Output of a DFT surrogate for materials that may not exist (not simulated directly):

Formula	Space group	Theory	Elastic constant (C66) [GPa]
PbEu2Gd2O8	I41cd	ML-r2SCAN+U	56.0